Estimates for ideal, clean interfaces

formula, functional, remark, result
Cmcm HfTe5(010) on Cmcm Y3Ge4(001), ML-predicted r2SCAN+rVV10, -, separation work 0.94 J/m^2
P-3m1 CaZn2P2(0001) on P63/mmc InSe(0001), ML-predicted r2SCAN+rVV10, -, separation work 0.45 J/m^2
cubic ZnAl2S4(110) on a rhombohedral RbTmS2(0001) substrate, ML-predicted r2SCAN+rVV10, -, separation work 0.35 J/m^2
orthorhombic Ca3SiO(001) on a trigonal MgBr2(0001) substrate, ML-predicted r2SCAN+rVV10, -, separation work 0.4 J/m^2
orthorhombic TiSi(001) on a tetragonal SnO2(100) substrate, ML-predicted r2SCAN+rVV10, this method failed a lab check: work of separation, separation work 2.17 J/m^2
rutile-type OsO2(101)/Sr(001) interface, ML-predicted r2SCAN+rVV10, "this method has passed no lab check, and failed one on pairs that react", ideal work of separation (W_sep) 2.24 J/m^2
cubic LuRh2(111) on a hexagonal SrPd5(0001) substrate, ML-predicted r2SCAN+rVV10, -, separation work 4.68 J/m^2
P2/c YTaO4(001) on Fm-3m ThO2(110), ML-predicted r2SCAN+rVV10, -, separation work 1.22 J/m^2
orthorhombic perovskite-type LaInO3(010)/Ir(111) interface, ML-predicted r2SCAN+rVV10, this method failed a lab check: a work of adhesion's change between two substrates, ideal work of separation (W_sep) 1.99 J/m^2
hexagonal Ti(10-10) on a tetragonal PbTiO3(100) substrate, ML-predicted r2SCAN+rVV10, this method failed a lab check: work of separation, separation work 3.41 J/m^2
tetragonal Sr4P2O(001) on a trigonal La2O3(0001) substrate, ML-predicted r2SCAN+rVV10, -, separation work 0.82 J/m^2
orthorhombic YSi(001) on an orthorhombic Na2PtO2(011) substrate, ML-predicted r2SCAN+rVV10, this method failed a lab check: work of separation, separation work 1.45 J/m^2
tetragonal FePt(101) on a trigonal Ge2As2Te5(0001) substrate, ML-predicted r2SCAN+rVV10, this method failed a lab check: work of separation, separation work 1.36 J/m^2
cubic Ni(100) on a W(110) [Im-3m] substrate, ML-predicted r2SCAN+rVV10, -, separation work 5.34 J/m^2
monoclinic TaTe2(20-1) on a monoclinic TaSb2(10-1) substrate, ML-predicted r2SCAN+rVV10, -, separation work 0.46 J/m^2
Fe(110) on IrO2(100) (rutile structure), ML-predicted r2SCAN+rVV10, "this method has passed no lab check, and failed one on pairs that react", ideal work of separation (W_sep) 3.92 J/m^2